Machine-learning estimates for real and hypothetical materials (not first-principles results).

- CeCoCd₅ intermetallic (P4/mmm): ML-r2SCAN meta-GGA E_form -0.10 eV atom⁻¹
- AuPS₄Sb₂ (I4̄2m): ML-r2SCAN meta-GGA E_form -0.13 eV atom⁻¹
- LaGa7 (Fm-3m): ML-MS2 E_form -0.15 eV atom⁻¹
- zirconium vanadium iron boride Zr₃VFeB₆ (Cc): ML-DFT (PBEsol) E_form -0.84 eV atom⁻¹